Estimates, from a fitted model

Columns: ML-estimated temperature of fusion [K]; ML-estimated highest optical phonon frequency [cm^-1]
Cs2Sb3: 839 194
Mn3Mg2O8: 1818 686
PbCd2: 467 92.8
MnFN: 1075 962
Ca0.5Sr0.5F2: 1548 352
CdNa2Si5O12 (No. 230): 1384 1167
Ba2SO5: 1530 1172
PBi: 775 276
B3O3V: 1823 1261
MgGeAs2: 1056 313
K0.2Cs0.8Cl: 888 138
CdEuSiGeO6: 1531 937
CsCd2Cl5: 809 295
TiC0.296Ir0.444O0.14: 2239 664
Ga2RbCs14Sb7: 828 197
AlSe: 1375 445